Task: estimate the ML-r2SCAN with HSE06 band edges result for ZnO (000-1) contacted by ZrPd3 (remark: this method failed a lab check).
Answer: Ec − EF at the interface 0.43 eV

Task: estimate the ML-r²SCAN result for TaCu2O3 [P2, no. 3].
Answer: direction-averaged coefficient of linear thermal expansion (CLTE) at 300 K 5.0 ppm/°C

Q: What does ML-r2SCAN+rVV10 with HSE06 band edges give for TiN (100) on a Mg2SiO4 (100) substrate (remark: this method failed a lab check)?
A: The Ec − EF at the interface is 2.16 eV.

Q: What does ML-r²SCAN give for Al2FeB2 [P4/mbm, no. 127]?
A: The ħω_p is 3.92 eV.

Q: What does ML-r2SCAN with HSE06 band edges give for O-terminated diamond (111) contacted by PdTe2 (remark: this method failed a lab check)?
A: The Ec − EF at the interface is 3.68 eV.

Q: What does ML-r²SCAN give for the (001) surface plane of CsPaO5RhCl [P2_1/c, no. 14] (from the bulk band edges)?
A: The E_vac − E_VBM is 5.43 eV.

Task: estimate the ML model of a dielectric-dependent hybrid with spin–orbit coupling result for the PbGeO3/LaLu0.75Al0.25O3 interface on BaSnO3(001) (remark: this method failed a lab check).
Answer: ΔEc (LaAl0.25Lu0.75O3 relative to PbGeO3) 3.95 eV

Q: What does ML-HSEsol give for Cs3RbTa2Ag2S8 [I-4m2]?
A: The formation enthalpy is -1.16 eV atom⁻¹.

Task: estimate the ML-r2SCAN+rVV10 result for amorphous Hf34Te52S14 (remark: a learned potential made the glass).
Answer: Young's modulus 38.1 GPa

Q: What does ML-r²SCAN give for Na2LuWO8As [Ibca, no. 73]?
A: The estimated band gap is 4.96 eV.

Q: What does ML-r2SCAN+rVV10 give for the (103) surface plane of Ca2SrSe3 [Immm, no. 71] (from the bulk band edges)?
A: The E_vac − E_VBM is 4.79 eV.

Task: estimate the ML-r2SCAN with hybrid band edges result for amorphous Si0.9B0.1O0.43N1.01 on GaN (remark: a learned potential made the glass; this method failed a lab check).
Answer: conduction band discontinuity (Si0.9B0.1O0.43N1.01 relative to GaN) 2.76 eV